{"formula": "Si₈Ni₃Ge₃Rh₅F₂", "sg": "Cmcm", "xc": "ML-r2SCAN", "elastic constant (C13) [GPa]": 112}
{"formula": "Ti₅Co₂Ga", "sg": "I4/mmm", "xc": "ML-r2SCAN", "elastic constant (C13) [GPa]": 104}
{"formula": "Sr₂CoF₆", "sg": "C2/m", "xc": "ML-r2SCAN+U", "elastic constant (C13) [GPa]": 50}
{"formula": "YScCrPF₁₂", "sg": "C2/m", "xc": "ML-r2SCAN+U+rVV10", "elastic constant (C13) [GPa]": 38}
{"formula": "YAu₂Ge₂", "sg": "P4/nmm", "xc": "ML-r2SCAN", "elastic constant (C13) [GPa]": 97}
{"formula": "MgPtTeO₆", "sg": "P-31c", "xc": "ML-r2SCAN", "elastic constant (C13) [GPa]": 71}
{"formula": "Ga₆Co₅Ni₄Ir", "sg": "P2/m", "xc": "ML-r2SCAN", "elastic constant (C13) [GPa]": 122}
{"formula": "La₂PdSn₄", "sg": "Amm2", "xc": "ML-r2SCAN", "elastic constant (C13) [GPa]": 49}
{"formula": "Lu₁₂Ta₃MoO₂₈", "sg": "P1", "xc": "ML-r2SCAN", "elastic constant (C13) [GPa]": 116}
{"formula": "ZrTi2O", "sg": "Cmmm", "xc": "ML-r2SCAN+rVV10", "elastic constant (C13) [GPa]": 93}
{"formula": "Hf₂Mn₃Si", "sg": "C2/m", "xc": "ML-r2SCAN", "elastic constant (C13) [GPa]": 43}
{"formula": "Hf₃RhPd₂Al₃", "sg": "P-62m", "xc": "ML-r2SCAN", "elastic constant (C13) [GPa]": 146}
{"formula": "Ga₅NbZn₄", "sg": "P4/mmm", "xc": "ML-r2SCAN", "elastic constant (C13) [GPa]": 73}
{"formula": "Sc₄Zn₃Co₂", "sg": "P2/m", "xc": "ML-r2SCAN", "elastic constant (C13) [GPa]": 51}
{"formula": "Co₂Pd", "sg": "I4/mmm", "xc": "ML-r2SCAN", "elastic constant (C13) [GPa]": 160}
{"formula": "Ra₄ZrTi₃O₁₂", "sg": "R-3m", "xc": "ML-r2SCAN", "elastic constant (C13) [GPa]": 67}